# Surrogate-model predictions for possibly hypothetical materials

I4/mmm BaO2(001) on P-62m CaAgP(10-10) by ML-r2SCAN+rVV10 (remark: this method failed a lab check) => work of interfacial separation 1.2 J/m^2